According to ML-r²SCAN, Sc2VN3 (Immm) has a compression modulus of 231 GPa.